At the ML-r2SCAN level, Hg2Al2Mg2O7 (P-3, no. 147) shows a static dielectric constant ε0 of 9.8.
According to ML-r2SCAN+rVV10, the (20-23) facet of Ca2Ce3SbAu3 (P63/mmc, no. 194) has a WF of 3.09 eV.
At the ML-r2SCAN+rVV10 level, P3H24C34Br3NO4 (P-1, no. 2) shows a shear modulus μ of 6.4 GPa.
At the ML-r2SCAN level, K2NaPO4 (Pnma) (remark: without LO-TO splitting) shows a highest Γ-point phonon frequency of 1078 cm-1.
At the ML-r2SCAN+U level, the La_Ti–Ti_La double antisite in Ti2LaO4 (Cmcm, no. 63) (charge: 0) shows an E_f (close antisite pair) of 3.90 eV.
At the ML-r2SCAN level, Al3CuMn (I4mm, no. 107) shows a K0 of 105 GPa.
At the ML-r2SCAN+rVV10 with HSE06 band edges level, a cubic ZrO2 (110)/hexagonal AlN (11-20) heterostructure shows a VBM of ZrO2 relative to AlN of -1.40 eV.
According to ML-r2SCAN, the AlSb (001)/ZrCr2 interface has an interface energy of 0.36 J m-2.
At the ML-r2SCAN level, the ZnO (10-10)/ZrCu5 interface shows an interface energy of -0.65 J m-2.
According to ML-r2SCAN+rVV10 with HSE06 band edges, Au(111) on ScPO4(100) (zircon structure) has a Schottky barrier height for electrons of 2.59 eV.
At the ML-r2SCAN+rVV10 level, AlBr3·6H2O (R-3c) shows a CBM effective mass of 0.41 m_0.
According to ML-r2SCAN, the (041) surface of Na4Ag3S (Cmcm) has an E_surf of 0.40 J m-2.